Machine-learning estimates, not calculations

YZn(100) deposited on CuBSe₂(101)
functional: estimated r²SCAN+rVV10
remark: this method failed a lab check: work of separation
work of separation: 2.4 J/m²

Pbcn W2C(010) on Pm-3m YMg(110)
functional: estimated r²SCAN+rVV10
work of separation: 3.8 J/m²

LaCuO₃(011̄2) deposited on NbRu(110)
functional: estimated r²SCAN+rVV10
work of separation: 6.3 J/m²

WC(101̄0) deposited on WSi₂(110)
functional: estimated r²SCAN+rVV10
work of separation: 4 J/m²

Cu₃Au(111) deposited on PbSe(111)
functional: estimated r²SCAN+rVV10
remark: this method failed a lab check: work of separation
work of separation: 0.7 J/m²

Fm-3m Ag(110) on Pm-3m YB6(110)
functional: estimated r²SCAN+rVV10
work of separation: 2.2 J/m²

Mo₅Ge₃(110) deposited on TaSe₃(001)
functional: estimated r²SCAN+rVV10
work of separation: 2.1 J/m²

SrCaSi(001) deposited on KTbS₂(101̄1)
functional: estimated r²SCAN+rVV10
work of separation: 0.9 J/m²

Ta₂B(001) deposited on TiAl(110)
functional: estimated r²SCAN+rVV10
work of separation: 4.5 J/m²

Au(111) deposited on VNi₃(001)
functional: estimated r²SCAN+rVV10
work of separation: 3.7 J/m²

Pt(100) deposited on BaMoO₄(101)
functional: estimated r²SCAN+rVV10
remark: this method failed a lab check: work of separation
work of separation: 0.7 J/m²

ZrTe₃(001) deposited on Hf₅Al₃N(101̄1)
functional: estimated r²SCAN+rVV10
work of separation: 1.8 J/m²

Pnma PdSi(101) on F-43m GaSb(100)
functional: estimated r²SCAN+rVV10
remark: this method failed a lab check: work of separation
work of separation: 1.4 J/m²

P(010) deposited on InGaO₃(0001)
functional: estimated r²SCAN+rVV10
work of separation: 0.3 J/m²

Th(100) deposited on Li(110)
functional: estimated r²SCAN+rVV10
work of separation: 1.3 J/m²

I41md TaAs(101) on Fm-3m Yb(111)
functional: estimated r²SCAN+rVV10
work of separation: 2.8 J/m²

Ni(100) deposited on FeSi(100)
functional: estimated r²SCAN+rVV10
remark: this method failed a lab check: work of separation
work of separation: 4.3 J/m²

SrSn(001) deposited on BiCuS₂(001)
functional: estimated r²SCAN+rVV10
remark: this method failed a lab check: work of separation
work of separation: 1.1 J/m²

DyH₂(111) deposited on YCu₅(0001)
functional: estimated r²SCAN+rVV10
work of separation: 2.1 J/m²

Ta(100) deposited on SrSi₆N₈(100)
functional: estimated r²SCAN+rVV10
remark: this method failed a lab check: work of separation
work of separation: 3.2 J/m²

PtSi(101) deposited on HfTe₂(0001)
functional: estimated r²SCAN+rVV10
work of separation: 0.7 J/m²

Nb₃B₄(001) deposited on ScCl₃(0001)
functional: estimated r²SCAN+rVV10
remark: this method failed a lab check: work of separation
work of separation: 0.6 J/m²

TiGa₃(112) deposited on RbAu(100)
functional: estimated r²SCAN+rVV10
remark: this method failed a lab check: work of separation
work of separation: 1.2 J/m²

GdSb(100) deposited on Bi₄Se₃(0001)
functional: estimated r²SCAN+rVV10
work of separation: 0.7 J/m²

BaZnO₂(011̄2) deposited on ZnIn₂Te₄(100)
functional: estimated r²SCAN+rVV10
work of separation: 0.5 J/m²

Imm2 SrSi6N8(100) on Fm-3m CaO(100)
functional: estimated r²SCAN+rVV10
work of separation: 1.5 J/m²

ZrIr₃(100) deposited on Zr₃Te(100)
functional: estimated r²SCAN+rVV10
work of separation: 4.8 J/m²

Ru(0001) deposited on PdSi(011)
functional: estimated r²SCAN+rVV10
work of separation: 3.8 J/m²

MoP(101̄1) deposited on BaSb₂O₆(112̄0)
functional: estimated r²SCAN+rVV10
remark: this method failed a lab check: work of separation
work of separation: 2.1 J/m²

MgAu(111) deposited on Mg₃Sb₂(101̄1)
functional: estimated r²SCAN+rVV10
remark: this method failed a lab check: work of separation
work of separation: 1.2 J/m²

P63/mmc Ti(0001) on Fm-3m NiSi2(111)
functional: estimated r²SCAN+rVV10
work of separation: 4 J/m²

CaZn₂P₂(0001) deposited on KSmS₂(0001)
functional: estimated r²SCAN+rVV10
work of separation: 0.3 J/m²